a Ti₂AlC/ZnSe(110) Schottky junction was studied in ML-r2SCAN, where its interface energy equals -0.6 J/m².
The (130) face of tantalum oxide Ta₂O₅ (space group #63) was studied in an ML model of the study of adsorption in HSE06 (starting from r2SCAN's structures), where its adsorption energy of H by HSE06 equals 0.8 eV.
an a-Sr₀.₉Si₀.₁O₁.₁ gate dielectric on InAlAs₂ was studied in ML-r2SCAN with hybrid band edges (remark: a learned potential made the glass; this method failed a lab check), where its electron barrier equals 1.3 eV.
Within ML-r2SCAN, ordered Ba₂.₄Ca₁.₆Mg₃Ga (space group #7) is found to have a plasma frequency of 1.4 eV.
an a-Hf₀.₉B₀.₁Te₁.₉₅ gate dielectric on SiGe was studied in ML-r2SCAN with hybrid band edges (remark: a learned potential made the glass; this method failed a lab check), where its electron barrier equals 1.3 eV.
Within ML-r2SCAN with hybrid band edges, an a-Al₀.₆Sr₀.₄O₁.₃ gate dielectric on GaN (remark: a learned potential made the glass; this method failed a lab check) is found to have an electron barrier of 2.1 eV.
Within ML-HSE06+SOC, the interface of In₀.₆₈₇₅Ga₀.₃₁₂₅As₀.₂₅P₀.₇₅ with GaSb, (110) orientation, at the in-plane lattice constant of GaAs (remark: this method failed a lab check) is found to have a hole barrier from the first layer into the second of -1.3 eV.
Within ML-r2SCAN+rVV10, amorphous SiN:H (68 at.% Si, 7 at.% N and 25 at.% H, ρ = 2.137 g/cm³) (remark: a learned potential made the glass) is found to have a formation energy of 0.1 eV/atom.
the (100) Li₇Sr₄CuSi₄O₁₆ surface (space group #81) (from the bulk band edges) was studied in ML-HSE06, where its ionization energy equals 4.4 eV.
The (10-1) surface of Cs2AlGa5Te4S6 (space group P21/c) was studied in ML-r2SCAN, where its surface energy equals 0.2 J/m2.
amorphous Si₃₅.₂Bi₄.₃O₂₇.₈N₃₂.₇ was studied in ML-r2SCAN with HSE06's shift (remark: a learned potential made the glass; this method failed a lab check), where its predicted Tauc gap equals 4.0 eV.
Rb3PtCl5 (space group P4/mbm) was studied in ML-r2SCAN (remark: without LO-TO splitting), where its top optical phonon equals 339 cm-1.